Estimates, from a fitted model

For each compound: ML-estimated shear wave velocity [km·s⁻¹]; ML-estimated linear coefficient of thermal expansion [10⁻⁶/K]
Fe1.071Ag0.015Cu0.005Be0.009Te 1.7, 16.4
Ti0.3Y0.7B1.97 6.0, 7.8
ClFeMo 2.4, 15.7
H10InP3S14 1.9, 21.2
In0.1071Ga0.9639Tl0.02Zn0.009Te 1.7, 13.2
AlCuOS 3.3, 10.2
Mg2Si0.632Sn0.2Ge0.158Sb0.01 4.1, 13.8
AlGeTe3 (R-3) 1.7, 13.6
MoC (molybdenum monocarbide) 5.1, 4.9
Zn0.666Ni0.074Fe0.18Mg0.08Al1.99O4 (Fd-3m) 4.8, 6.6
AgDyS2 2.0, 11.4
B4N 9, 5.6
Mg1.7Cd0.3Si0.79Sn0.2Sb0.01 3.7, 14.1
GeK5P3 2.1, 29.0
GeSc2Se5 2.3, 12.0
Cu6K8Sb28Zn12 1.8, 19.9
GeHg2P4Sn 2.3, 6.1
ordered Sn0.25Si0.75Te 1.7, 12.8
N3O25Ta4Y9Zn6 3.2, 9.0
Fe2O (P63/mmc) 2.6, 12.8
Mn2VY 2.7, 13.6
Sr3N2 (strontium nitride) 2.5, 15.6
AgTl2F3 (R-3) 1.2, 26.2
Nd4O4RuSe4 2.4, 10.5
Al0.05Sn0.95 1.6, 18.4
LiBr0.1I0.9 1.6, 56.1
Ba3Lu2O12Si3 3.0, 9.2
Ga3GeP4Tl 2.9, 6.9
Se4Sb8.01Sn3.99 (Im-3) 1.8, 15.6
Gd0.4Tb0.6 1.7, 11.2
Os0.7Fe0.3 3.4, 7.1
Ag2S0.83Se0.17 1.2, 20.5